Estimates, from a fitted model

# ML-estimated heat of formation [eV per atom]; ML-estimated Debye characteristic temperature [K]
molybdenum tetrabromide = -0.68, 139
LaGa₅ = -0.43, 309
MnRu (space group Pm-3m) = -0.10, 411
Rb₂Al₃S₁₀ = -1.05, 243
rhombohedral Mg₂Ti₂Se₉ (space group R3, #146) = -0.99, 243
GdLi = 0.00, 201
CaH₆O₇S = -1.60, 390
gallane = 0.17, 257
CoH₆SO₇ = -1.24, 433
FeSe₂O₅ = -1.11, 276
Cs₂NaPrCl₆ = -2.49, 183
Ca₂SnF₆ = -3.54, 360
Cs₂NbTl₃Ag₆S₈ = -0.56, 144
LaMnFeRh = -0.28, 195
RuS₁.₈₂₄Se₀.₀₉₆ = -0.69, 527
triclinic O₄Rb₄Ti (space group P1̄, #2) = -2.26, 211
AuNO₂F₄ = -0.70, 160
CaBaAsHO5 = -2.45, 373
cubic Cu₂C (space group Fm3̄m, #225) = 0.50, 408
Cu₃Ge₄ = -0.01, 333
La₂Na₃Rh₄Ga₄V₆ = -0.40, 272
CePd₂.₆Ge₁.₄ = -0.83, 214
cubic Cs₃PrI₆ (space group Fm3̄m, #225) = -1.74, 94.2
La₃Mn₂₂ = -0.05, 341
Al2RuNi = -0.72, 528
Fe2Cr2C = -0.06, 532
PrBi₂PO₇ = -2.36, 314
Sc2HgI8 = -1.08, 113
Rh₀.₈₄Pt₀.₁₆ = -0.01, 417
CsDy₂Br₇ = -2.18, 123
Ta₅Ge₃ = -0.40, 346
cubic PPt (space group Pm3̄m, #221) = -0.52, 240